Formula	Space group	Functional	Hole effective mass mh* [m0]
Na6W6O25Se2	C2	ML-DFT-r2SCAN	10.1